Machine-learning estimates, not calculations

compound	method	remark	ideal work of separation [J/m²]
TiC(110) covered by Li(110)	estimated r2SCAN+rVV10	this method has passed no lab check, and failed one on pairs that react	2.57
P63/mmc Ti2GaN(0001) on Fd-3m LaRu2(100)	estimated r2SCAN+rVV10	-	4.09
Hf(0001) on SiO2(100) (rutile structure)	estimated r2SCAN+rVV10	this method failed a lab check: a work of adhesion's change between two substrates	1.41
P-3m1 ZrTe2(0001) on I41/amd Mg2NF(001)	estimated r2SCAN+rVV10	this method failed a lab check: work of separation	0.42
Pt(111) (Fm-3m) covered by MoGe2(101) (Pnma)	estimated r2SCAN+rVV10	-	3.89
P42/mnm TaO2(100) on Im-3m Na(111)	estimated r2SCAN+rVV10	-	0.92
TbMg(100) (Pm-3m) covered by Ba2Nb5O9(001) (P4/mmm)	estimated r2SCAN+rVV10	-	2.49
FeSi(110) (P2_13) covered by TmAu(110) (Pm-3m)	estimated r2SCAN+rVV10	this method failed a lab check: work of separation	2.99
SnTe(100) (Fm-3m) covered by ZrSe2(0001) (P-3m1)	estimated r2SCAN+rVV10	-	0.37
SnSe(100) (Pnma) covered by TaN(10-10) (P-62m)	estimated r2SCAN+rVV10	this method failed a lab check: work of separation	1.82
Cs2PbCl6(111) (Fm-3m) covered by Ar(111) (Fm-3m)	estimated r2SCAN+rVV10	-	0.09
TiO2(100) (P4_2/mnm) covered by LiI(100) (Fm-3m)	estimated r2SCAN+rVV10	-	0.28
SrO(100) (Fm-3m) covered by Ni5Ge3(110) (C2)	estimated r2SCAN+rVV10	this method failed a lab check: work of separation	1.19
Ba2CaWO6(101) (I4/m) covered by Au(111) (Fm-3m)	estimated r2SCAN+rVV10	this method failed a lab check: work of separation	0.68
CoGa(111) (Pm-3m) covered by Al(111) (Fm-3m)	estimated r2SCAN+rVV10	-	4.32
Fddd TiSi2(111) on P213 PtAl(100)	estimated r2SCAN+rVV10	-	2.61